formula & space group & system & functional & remark & result \\
\hline
monoclinic LaInGa3Ge2Ru & Cm & - & ML-HSE06+D3 & - & energy of formation -0.38 eV per atom \\
melt-quenched amorphous Te59Sb22W19 & - & - & ML-r²SCAN+rVV10 & a learned potential made the glass & Young's modulus 28.2 GPa \\
tetragonal V2Br7ClF2 & I4/m & - & ML-r²SCAN+rVV10 & - & hole mass 2.15 m_e \\
MgTiO3 & R-3 & (0001) surface, from the bulk band edges & ML-r²SCAN & - & ionization potential 5.96 eV \\
Zn0.9375Mg0.0625Se/In0.4375Al0.5625As0.875P0.125 heterojunction, (001) orientation, at the in-plane lattice constant of Hg0.25Mg0.75Se & - & - & ML-HSE06 with spin–orbit coupling & this method failed a lab check & electron barrier from the first layer into the second 0.12 eV \\
melt-quenched amorphous In2O3-ZnO-P2O5 (molar ratio 45:45:10.1) & - & - & ML-r²SCAN+rVV10 & a learned potential made the glass & Young's modulus 95 GPa \\
Al2AsP & P-4m2 & P on As's site, in the growth that favours it most & ML-r²SCAN with HSE06 band edges & further charges may be stable & formation energy with Fermi level in mid gap 0.00 eV \\
cubic Hf16Ge8Au2N9O4 & Fm-3m & - & ML-r²SCAN & - & resistivity at 300 K 59 μΩ cm \\
monolayer BiOI on a W(110) electrode & - & - & ML-r²SCAN+rVV10 & - & unrelaxed work of separation 0.79 J/m² \\
orthorhombic LaAcSe3 & Pnma & - & ML-r²SCAN+rVV10 & without LO-TO splitting & top optical phonon 198 cm⁻¹ \\
Ta4AlC3(0001) [P63/mmc] on BAs(110) [F-43m] & - & - & ML-r²SCAN+rVV10 & this method failed a lab check & work of separation 3.24 J/m² \\
film of PdGe on GaAs(001) & - & - & ML-r²SCAN & - & interface energy 0.90 J/m² \\